Estimated by a model fitted to DFT

1. BN in P63/mmc, Cu migration by the interstitial mechanism, hexagonal, charge -1: ML-estimated r2SCAN activation energy for migration 0.17 eV
2. ZrO2, Ba on Zr moving with a neighbouring V_Zr in charge state -6, monoclinic: ML-estimated HSE06 energy barrier for diffusion (excluding formation) 2.87 eV